Machine-learning estimates, not calculations

| Crystal | System | Theory | Remark | Result |
|---|---|---|---|---|
| C-type Sc2O3 | As substituting for Sc next to a Si atom occupying a Sc site | surrogate HSE06 | shallow levels aren't counted | +3/+1 level relative to the VBM 2.77 eV |
| beta-Si3N4 | Sc on Si's site next to interstitial Na | estimated HSE06 | - | fixed-charge binding energy (q = -2) 0.11 eV |